Estimates, from a fitted model

For each compound: ML-estimated ionization energy [eV]; ML-estimated band gap [electron volts]; ML-estimated volume per atom [Å³]; ML-estimated temperature of fusion [K]; ML-estimated thermal conductivity k [W/(m K)]
CaCuSeF: 4.80, 2.9, 16.76, 1500, 1.69
SiS: 5.68, 1.7, 21.6, 1200, 10.3
La4Eu3BrO10: 4.89, 3.1, 16.66, 2200, 2.96
Na3ZnS2: 4.41, 3.1, 22.0, 1000, 2.16
AuI3: 6.05, 1.0, 37.5, 500, 0.71
KLi5H5N3: 3.77, 3.6, 10.23, 710, 2.86
Cd2MgP6SnSr4: 3.98, 1.3, 24.9, 1400, 1.12
Ba0.98La0.02SnO3: 6.64, 3.4, 13.95, 2100, 8.0
Cs3Sb2F9: 7.20, 5.2, 21.2, 720, 0.69
Te0.92O0.08: 5.37, 0.50, 32.1, 640, 1.12
Ge2S3: 6.18, 2.4, 23.3, 800, 3.04
NiNbS3 (#12): 5.92, 0.43, 17.37, 1200, 2.84
CsCd4P3: 3.66, 1.2, 25.6, 1100, 1.45
Be0.3Mg0.7O: 6.86, 8.0, 8.76, 2400, 19.0
K2ReO3: 2.53, 1.1, 16.44, 1200, 2.50
SnBr3SiNF6: 8.28, 3.3, 22.2, 400, 1.05
Se0.79Te0.21: 5.78, 1.4, 27.8, 570, 1.23
Na8ZrP4: 3.21, 1.4, 23.6, 1200, 1.77
Sb0.15P0.85: 5.13, 0.31, 20.9, 920, 7.2
Re3P7: 5.27, 0.61, 14.59, 1900, 17.6
NaEuSe2 (#166): 4.72, 1.4, 26.3, 1400, 1.89
Bi6Te21GeAg2Sn9: 5.02, 0.32, 31.6, 790, 0.500
Mo6O17: 9.30, 3.0, 13.00, 1100, 6.9
CsSe: 3.53, 2.0, 43.9, 890, 0.69
Rb2Ca2MnBe5As6: 2.47, 1.0, 21.0, 1500, 2.60
CsNa2P: 1.98, 1.0, 29.2, 860, 1.02
Cs2AgBi0.36Sb0.64Br6: 6.15, 2.1, 36.0, 810, 0.340
ZrH6TlZnI3: 5.84, 2.5, 21.2, 640, 1.05
K3LaBr6: 6.91, 5.2, 36.8, 900, 0.71
MnSb4S8: 5.43, 1.3, 23.4, 840, 1.17
Rb3K3HoCl9: 7.09, 6.9, 32.9, 950, 0.80
Ru0.8I0.2S1.92: 5.38, 1.2, 16.82, 1500, 7.3